Surrogate-model predictions

ML-estimated HSE06 gives Ni on Hf's site next to a vacancy of Hf in monoclinic HfO2 (space group P21/c) (remark: shallow levels aren't counted) a charge-state transition level (-/2-) referenced to the VBM of 1.78 eV.